Approximate values: calculated results with some random noise added.

When substitutional Zn on Ge or Si sites at the Ge/Si<sub>0.25</sub>Ge<sub>0.75</sub>(001) interface (at a coverage of 1.59 × 10¹⁴ atoms cm⁻²) (remark: the alloy is an ordered stand-in) is treated with approximate hybrid DFT (HSE06), the E(solute at interface) − E(solute in bulk Si<sub>0.25</sub>Ge<sub>0.75</sub>) is -0.09 eV.
For C on O's site next to N on O's site in alpha-quartz SiO2 (P3221), we find the approximate hybrid DFT (HSE06) pairing energy (neutral defects, positive = bound) to be 2.47 eV.
Applied to the SiO<sub>2</sub>(100) [P4<sub>1</sub>2<sub>1</sub>2]/zinc-blende AlSb(110) interface, approximate r²SCAN+rVV10 with HSE06 band edges gives the valence-band offset (film minus the substrate) as -4.19 eV.
Entry for a defect pair of a beryllium dopant on a gallium site and a titanium dopant on a gallium site (Be<sub>Ga</sub>–Ti<sub>Ga</sub>) in monoclinic Ga<sub>2</sub>O<sub>3</sub>: approximate hybrid DFT (HSE06) pairing energy (neutral defects, positive = bound) = 3.2 eV.
Based on approximate DFT (r2SCAN), the migration barrier for 3D percolation for interstitial platinum (Pt<sub>i</sub>) diffusion in corundum Al<sub>2</sub>O<sub>3</sub> (+2 charge state, unpaired electrons: 2) (remark: If the spin changes on the way, to 0 unpaired electrons, the barrier in r2SCAN could be as low as 1.50 eV; If the spin changes on the way, to 0 unpaired electrons, the barrier in HSE06 could be as low as 1.47 eV) is estimated at 2.87 eV.
If you need the substitutional impurity energy in the fifth atomic plane of silicon, referenced to the principal interfacial site for beryllium occupying Ge or Si lattice sites at the interface of germanium on (110)-oriented silicon (at a coverage of 1.59 × 10¹⁴ atoms cm⁻²), approximate DFT (r2SCAN) gives about 1.1 eV.
What does approximate hybrid DFT (HSE06) give for the metastable triple acceptor level (2−/3−) below E<sub>c</sub> of Al on Zr's site next to C on O's site in HfZrO4 (Pc, an ordered alloy)? about 1.76 eV.
The table lists the approximate r²SCAN+rVV10 unrelaxed separation energy per unit area for the Ru(0001)–1L phosphorene interface (remark: the sheet didn't stay whole) as about 3.5 J m⁻².
